ML estimates for real and hypothetical materials (not calculations).

| formula | space group | case | method | activation energy for migration [eV] |
|---|---|---|---|---|
| Pt2HfSb | P63/mmc | Pt migration by the interstitial mechanism, path: the easiest | ML-r2SCAN on a learned potential's paths | 1.00 |